formula; symmetry; functional; m_h* [m_0]
CsRbBa3RhTa3O13; Cmcm; ML-r²SCAN+rVV10; 4.0